1. Sr0.5Pb0.5HfO3/PbTiO3 on PbHf0.25Sn0.75O3(001): an ML model of a dielectric-dependent hybrid + SOC (remark: this method failed a lab check) hole barrier from Sr0.5Pb0.5HfO3 into PbTiO3 -0.24 eV